ML-r²SCAN+rVV10 predicts that tetragonal HgZnI$_4$ in I4$_1$cd, No. 110 has a bulk modulus B$_0$ of 11.3 GPa.